Estimates for ideal, clean interfaces

Calculations on Mg(101̄0) (P6₃/mmc) on top of ScNbO₄(010) (P2/c) with estimated r²SCAN+rVV10 (remark: this method failed a lab check: work of separation) yield a work of separation per unit area of 1.05 J/m².
With estimated r²SCAN+rVV10, we obtain for P-6m2 ZrTe(10-10) on P63/mmc Nb2GaC(0001) a work of separation per unit area of 2.41 J/m².